## Be3Cu29Ge4 (space group C2/m, monoclinic), (0 0 1) surface plane
ML-RPBE results
RPBE-calculated adsorption energy E_ads for OH: -0.16 eV

## monolayer MoS2 on NiSi2(111)
ML-r2SCAN+rVV10 with HSE06 band edges results
remark: this method failed a lab check
n-type SBH: 0.50 eV

## Li2Pb3PuS6 (space group C2/m)
ML-G0W0 with spin-orbit coupling results
estimated band gap: 1.31 eV

## Au3Pd4Y2 (space group C2/m, monoclinic)
ML-DFT-r2SCAN results
shear modulus G: 43.2 GPa

## Au12Co2IrZn15 (space group P4/mmm, tetragonal)
ML-DFT-r2SCAN results
shear modulus G: 31.1 GPa

## Ti6Ru6WAl (space group R-3), (21-30) surface
ML-DFT-r2SCAN results
surface energy: 3.01 J/m^2

## SrZrO3/La0.5Bi0.5Sc0.5Lu0.5O3 interface, strained to SrZrO3 (001)
an ML model of a dielectric-dependent hybrid with spin–orbit coupling results
remark: this method failed a lab check
barrier height for electrons going from SrZrO3 to La0.5Bi0.5Sc0.5Lu0.5O3: -0.82 eV

## TaNbCr2Si2C2 (space group R-3m)
ML-r2SCAN, quasi-harmonic to first order results
αV/3 at 300 K (r2SCAN): 7.3 ppm/°C

## MnNbRh2 (space group P4/mmm, tetragonal)
ML-DFT-r2SCAN results
shear modulus G: 85 GPa

## Ag8Mn8Se27 (space group P1, triclinic), (0 1 -1) surface plane
ML-DFT-r2SCAN results
surface energy: 0.28 J/m^2

## Bi6Ca10Ge4Sb10Sr15 (space group C2, monoclinic)
ML-r2SCAN and r2SCAN+rVV10 results
electronic part of the relative permittivity (εel): 11.0

## Zr2Co2SnTe (space group I-42d), (100) surface
ML-r2SCAN+rVV10 results
surface energy: 2.11 J/m^2

## glassy (Sc2O3)0.336(GeO2)0.571(Al2O3)0.093
ML-DFT-r2SCAN results
remark: a learned potential made the glass
estimated bandgap energy with band tails included: 3.90 eV

## amorphous SiO2/HfO2 with an oxide layer of 75% Ta and 25% B
ML-DFT-r2SCAN results
remark: a learned potential made the glass; this method failed a lab check; the HfO2 is largely crystalline
threshold voltage shift ΔVth: -0.211 V

## InAl7N8 (space group Cm), Ni on In's site
ML-DFT-HSE06 results
remark: further charges may be stable
E(+1/0) - E_VBM: 0.14 eV

## TaPt2 on Ge(111)
ML-r2SCAN with HSE06 band edges results
remark: this method failed a lab check
n-type SBH: 0.66 eV

## BeGeNa2Sb2 (space group P3m1, trigonal)
ML-DFT-r2SCAN results
hole effective mass: 0.39 m_0

## glassy Si0.66Al0.23La0.11O0.732N0.732
ML-r2SCAN+rVV10 results
remark: a learned potential made the glass
mass density: 3.42 g/cc

## In0.5Al0.1875Ga0.3125As/AlSb interface, strained to GaSb (001)
ML-HSE06 with spin–orbit coupling results
remark: this method failed a lab check
barrier height for electrons going from In0.5Al0.1875Ga0.3125As to AlSb: 1.14 eV

## LuYGaSbO7 (space group Imma)
ML-DFT-HSE06 results
electronic part of the relative permittivity (εel): 3.82

## Au(111) on Ta2O5(110) (B-type pentoxide type)
ML-r2SCAN+rVV10 results
remark: this method failed a lab check
ideal work of separation: 0.74 J/m^2

## Ga(010)–1L SnSe interface
ML-r2SCAN+rVV10 with HSE06 band edges results
remark: this method failed a lab check
n-type SBH: 0.71 eV

## AgGeY (space group P-62m, hexagonal)
ML-DFT-r2SCAN results
shear modulus G: 56 GPa

## K0.5Na0.5Nb0.5Sb0.5O3/AgNbO3 interface, strained to LaScO3 (001)
an ML model of a dielectric-dependent hybrid with spin–orbit coupling results
remark: this method failed a lab check
barrier height for electrons going from K0.5Na0.5Nb0.5Sb0.5O3 to AgNbO3: -0.97 eV

## Ba2DyHO3 (space group I4mm, tetragonal)
ML-DFT-r2SCAN results
electron effective mass: 0.93 m_0

## glassy (MgO)0.726(Ta2O5)0.21(La2O3)0.064
an ML model of a learned potential results
mass density: 5.65 g/cc

## ZrxSn1−xO2 (x = 0.6)/1L WSe2 stack
ML-r2SCAN with hybrid band edges results
remark: a learned potential made the glass; this method failed a lab check
conduction band discontinuity (Zr0.6Sn0.4O2 relative to WSe2): -0.16 eV

## LiPr2(CN2)2F3 (space group C2/c), Li and Pr on each other's sites, charge: 0
ML-DFT-r2SCAN results
formation energy of a close antisite pair: 2.71 eV

## AuLiO3 (space group P-1), (010) surface, from the bulk band edges
ML-DFT-HSE06 results
E_vac − E_VBM: 7.68 eV

## MnSi on ZnO(10-10)
ML-DFT-r2SCAN results
areal energy density of the interface: 2.05 J/m^2

## amorphous Si42Ti33Zn25 oxide
ML-r2SCAN+rVV10 results
remark: a learned potential made the glass
mass density: 3.38 g/cc

## LaAlxSc1−xO3 (x = 0.75)/PbTiO3 interface, strained to SrTiO3 (001)
an ML model of a dielectric-dependent hybrid with spin–orbit coupling results
remark: this method failed a lab check
barrier height for electrons going from LaAl0.75Sc0.25O3 to PbTiO3: -2.56 eV